Surrogate-model predictions

| Compound | Functional | Remark | Ideal work of separation (W_sep) [J m-2] |
|---|---|---|---|
| film of orthorhombic FeAl6(001) on orthorhombic MgTi2O5(001) | surrogate r2SCAN+rVV10 | this method failed a lab check: work of separation | 1.4 |